Estimated by a model fitted to DFT

Formula; Space group; System; Functional; Remark; Result
fluorite CaF2; -; scandium on the calcium site next to a fluorine vacancy; ML-predicted HSE; -; binding energy E_b (energy cost of separating the pair) for E_F at midgap -0.53 eV
wurtzite BeO; P63mc; selenium on the oxygen site next to fluorine in an interstitial position; surrogate HSE; -; binding energy E_b (energy cost of separating the pair) for neutral pair from neutral constituents 1.64 eV
orthorhombic YF3; Pnma; chromium hopping between interstitial positions, 3+ charge state; estimated r²SCAN; -; migration barrier 1.81 eV
monoclinic HfO2; P21/c; calcium on the hafnium site next to phosphorus on the hafnium site; estimated HSE; shallow levels aren't counted; transition level (-3/-5) above E_v 5.52 eV
zincblende SiC; -; boron on the carbon site next to lutetium on the carbon site; estimated HSE; -; binding energy E_b (energy cost of separating the pair) for E_F at the CBM 0.1 eV
monoclinic ZrO2; -; calcium on the zirconium site next to manganese on the zirconium site; surrogate HSE; shallow levels aren't counted; donor level (+1/0) above E_v 0.92 eV
diamond-cubic Si; Fd-3m; vacancy-assisted diffusion of substitutional titanium on silicon sites, neutral charge state; surrogate r²SCAN; -; migration barrier 1.78 eV
CdTe; F-43m; Ti migration by the interstitial mechanism, zinc-blende, charge +2; surrogate r²SCAN; -; migration barrier 1.01 eV